# Output of a DFT surrogate for known or invented materials

* Ba₄Rh₉ in No. 11: ML-DFT-HSE06 predicted band gap Eg 0.00 eV
* Ni₃SnSe₄ in No. 5: ML-DFT-HSE06 predicted band gap Eg 0.33 eV
* C₉H₇NS in No. 19: ML-DFT-HSE06 predicted band gap Eg 3.79 eV
* BaNb₄Cu₂WO₁₅ in No. 2: ML-DFT-HSE06 predicted band gap Eg 2.27 eV
* C₁₀H₉NO₆Zn in No. 2: ML-DFT-HSE06 predicted band gap Eg 4.25 eV
* CsCoVCl₆ in No. 2: ML-DFT-HSE06 predicted band gap Eg 2.88 eV
* KBiO₂ in No. 15: ML-DFT-HSE06 predicted band gap Eg 2.77 eV
* Ba₃Fe₃O₆(AsO₄) in No. 198: ML-DFT-HSE06 predicted band gap Eg 3.54 eV
* MgNi₂S₃ in No. 65: ML-DFT-HSE06 predicted band gap Eg 1.67 eV
* Sc₃NSe₃ in No. 14: ML-DFT-HSE06 predicted band gap Eg 2.03 eV
* Ba3RaSn2O8 in P3c1: ML-DD-r²SCANH with spin-orbit coupling predicted band gap Eg 5.63 eV
* Na2CrNpSe4 in P2/m: ML-DFT-HSE06 predicted band gap Eg 1.34 eV
* La2MgPtO6 in P21/c: ML-DFT-HSE06 predicted band gap Eg 3.88 eV
* Sr₂Ca₂IrO₆ in No. 5: ML-DFT-HSE06 predicted band gap Eg 1.43 eV
* Y2(SO4)3 in Imm2: ML-DFT-HSE06 predicted band gap Eg 7.49 eV
* Ag₂Co₄O₇ in No. 43: ML-DFT-HSE06 predicted band gap Eg 2.38 eV
* KGd(CO3)2 in P3m1: ML-DFT-HSE06 predicted band gap Eg 6.10 eV
* Ca₂Ag₂WO₆ in No. 12: ML-DFT-HSE06 predicted band gap Eg 3.23 eV
* Ba₂Ca₆Cu₅Mn₃O₂₄ in No. 99: ML-DFT-HSE06 predicted band gap Eg 0.00 eV
* CsBr₂F₇ in No. 14: ML-DFT-HSE06 predicted band gap Eg 4.88 eV
* In2FeTe4Ru7 in Fm-3m: ML-DFT-HSE06 predicted band gap Eg 0.00 eV
* U₃Hg₆Se₄O₈ in No. 15: ML-DFT-HSE06 predicted band gap Eg 1.92 eV
* Sr2Na2GaMnO8 in Pm: ML-DFT-HSE06 predicted band gap Eg 1.29 eV
* Zr₅Si₂Se₂ in No. 64: ML-DFT-HSE06 predicted band gap Eg 0.00 eV
* CsSc₃Te₄ in No. 164: ML-DFT-HSE06 predicted band gap Eg 0.00 eV
* Ag₃ReCl₈ in No. 21: ML-DFT-HSE06 predicted band gap Eg 0.00 eV
* C4H5ClN2O4 in P-1: ML-DFT-HSE06 predicted band gap Eg 4.55 eV
* C10H10Cl2N2 in C2/c: ML-DFT-HSE06 predicted band gap Eg 4.08 eV
* Cs2Ni5Mn2Al2O14 in P-1: ML-DFT-HSE06 predicted band gap Eg 2.29 eV
* HgTiO₃ in No. 2: ML-HSEsol predicted band gap Eg 3.48 eV
* AlAg₂Si₂ in No. 129: ML-DFT-HSE06 predicted band gap Eg 0.00 eV
* C₈H₅Br₃N₂O in No. 2: ML-DFT-HSE06 predicted band gap Eg 3.53 eV